Values estimated by a neural network for materials that may not exist (not calculations).

formula, symmetry, case, method, remark, result
AlB₂Sc₂, "Immm, no. 71", (0 1 1) facet, ML-r2SCAN, -, γ_surf 1.85 J/m²
face-centered cubic silver, -, dilute Ir impurity, ML-r2SCAN, -, heat of solution with respect to the pure elemental solute 1.64 eV
FeSn₂Y₂, "C2/m, no. 12", (0 0 1) facet, an ML model of the study of adsorption in HSE06 (starting from r²SCAN's structures), -, adsorption energy E_ads of S at the HSE06 level -2.38 eV
Ni(111) on top of AlN(101̄0), -, -, ML-r²SCAN+rVV10, this method failed a lab check, work of separation (WoS) 2.57 J/m²
cubic Ag(100) on a cubic BN(110) substrate, -, -, ML-r²SCAN+rVV10 with HSE06 band edges, this method failed a lab check, ΦBn 1.91 eV
CoCuZr₆, "Ibam, no. 72", (0 2 1) facet, ML-r2SCAN, -, electron work function 3.56 eV
AuCu₃Si₄Y₂, "I4̄m2, no. 119", -, ML-r2SCAN, -, formation energy -0.56 eV/atom
"amorphous silicon zirconium oxynitride (Zr/(Si+Zr) = 0.08, N/(N+O) = 0.9)", -, -, ML-r²SCAN+rVV10, a learned potential made the glass, formation energy E_f -1.29 eV/atom
Rh2Ni3Al4, C2/m, -, ML-r2SCAN, -, intraband plasma frequency 4.54 eV
amorphous Si42Te36S22, -, -, ML-r²SCAN with HSE06's shift, a learned potential made the glass; this method failed a lab check, predicted Tauc band gap 1.53 eV
BaSe₄SnZn, "Pnnm, no. 58", -, ML-r2SCAN, without LO-TO splitting, highest-frequency Γ mode without LO–TO splitting 269 cm^-1
BL VMgTeO₆, -, -, ML-r²SCAN+rVV10, this method failed a lab check, interlayer separation energy 0.547 J/m²
β-Al0.75In0.5Ga0.75O3/β-Al1.5In0.25Ga0.25O3 on β-Ga2O3(001), -, -, an ML model of a dielectric-dependent hybrid + spin-orbit coupling, this method failed a lab check, valence band offset of β-Al₀.₇₅In₀.₅Ga₀.₇₅O₃ with respect to β-Al₁.₅In₀.₂₅Ga₀.₂₅O₃ 0.41 eV
Ba in Mo at 450 K, -, -, ML-r2SCAN, -, ΔG_seg at grain boundaries -2.56 eV
Pd2NbGa, Fm-3m, (111) surface, ML-r²SCAN+rVV10, -, electron work function 4.95 eV
InN₇Y₇, "P4/nmm, no. 129", (1 1 1) facet, ML-r2SCAN, -, γ_surf 1.16 J/m²